Output of a DFT surrogate for known or invented materials:

Calculations on In0.1875Al0.6875Ga0.125N/Al0.625Ga0.375N on InN(0001) with ML-HSE06+SOC (remark: this method failed a lab check) yield a band offset CBM(Al₀.₆₂₅Ga₀.₃₇₅N) − CBM(In₀.₁₈₇₅Al₀.₆₈₇₅Ga₀.₁₂₅N) of 0.25 eV.